Output of a DFT surrogate for real and hypothetical materials (not simulated directly):

With ML-r2SCAN, we obtain for CaTiGeO5 [#71] an αV/3 at room temperature of 8.3 ppm/°C.

With ML-r2SCAN, quasi-harmonic to first order, we obtain for Pr2SiO4S [#57] a r2SCAN-calculated average linear thermal expansivity at room temperature of 9.9 ppm/°C.

With ML-r2SCAN, quasi-harmonic to first order, we obtain for Hf4Ge2PN [#164] a r2SCAN-calculated average linear thermal expansivity at room temperature of 8.3 ppm/°C.

With ML-r2SCAN, we obtain for V4FeRu3 [Pmmm] an αV/3 at room temperature of 7.7 ppm/°C.

With ML-r2SCAN, quasi-harmonic to first order, we obtain for Cs2Li2CeO4 [#12] a r2SCAN-calculated average linear thermal expansivity at room temperature of 19.4 ppm/°C.

Calculations on C21H17NO [#4] with ML-r2SCAN yield an αV/3 at room temperature of 21.6 ppm/°C.

Calculations on Y7AlNi6Ru3 [#160] with ML-r2SCAN, quasi-harmonic to first order yield a r2SCAN-calculated average linear thermal expansivity at room temperature of 10.3 ppm/°C.

With ML-r2SCAN, quasi-harmonic to first order, we obtain for LaHf4B [P6/mmm] a r2SCAN-calculated average linear thermal expansivity at room temperature of 7.1 ppm/°C.

With ML-r2SCAN, we obtain for V3Al10 [P63/mmc] an αV/3 at room temperature of 10.8 ppm/°C.

With ML-r2SCAN, quasi-harmonic to first order, we obtain for Rh3Ga3Ge4 [#229] a r2SCAN-calculated average linear thermal expansivity at room temperature of 12.3 ppm/°C.

Calculations on samarium oxide [#14] with ML-r2SCAN, quasi-harmonic to first order yield a r2SCAN-calculated average linear thermal expansivity at room temperature of 8.2 ppm/°C.

Calculations on NaSrTeF [P4/nmm] with ML-r2SCAN yield an αV/3 at room temperature of 23.3 ppm/°C.